- MgSe0.8125Te0.1875/In0.4375Ga0.5625As0.75Sb0.25 on GaAs(001): ML-HSE06+SOC (remark: this method failed a lab check) barrier height for holes going from MgSe0.8125Te0.1875 to In0.4375Ga0.5625As0.75Sb0.25 -1.62 eV